## Tc in the Al matrix (T = 500 K)
ML-r2SCAN meta-GGA results
Gibbs energy of GB segregation: -0.28 eV

## N in the Ni matrix (T = 800 K)
ML-r2SCAN meta-GGA results
Gibbs energy of GB segregation: -0.81 eV

## La in the Ni matrix (T = 850 K)
ML-r2SCAN meta-GGA results
Gibbs energy of GB segregation: -2.19 eV

## Ru in Mo at 600 K
ML-r2SCAN meta-GGA results
Gibbs energy of GB segregation: -0.95 eV

## Sb in the Ir matrix (T = 500 K)
ML-r2SCAN meta-GGA results
Gibbs energy of GB segregation: -1.07 eV

## C in the Ir matrix (T = 600 K)
ML-r2SCAN meta-GGA results
Gibbs energy of GB segregation: -1.21 eV

## Te in the Ru matrix (T = 500 K)
ML-r2SCAN meta-GGA results
Gibbs energy of GB segregation: -1.03 eV

## F in the Al matrix (T = 500 K)
ML-r2SCAN meta-GGA results
Gibbs energy of GB segregation: -0.77 eV

## Ti in the Cu matrix (T = 400 K)
ML-r2SCAN meta-GGA results
Gibbs energy of GB segregation: -0.48 eV

## In in the Ni matrix (T = 500 K)
ML-r2SCAN meta-GGA results
Gibbs energy of GB segregation: -0.74 eV

## Sn in the Mo matrix (T = 600 K)
ML-r2SCAN meta-GGA results
Gibbs energy of GB segregation: -0.92 eV

## B in the W matrix (T = 900 K)
ML-r2SCAN meta-GGA results
Gibbs energy of GB segregation: -3.38 eV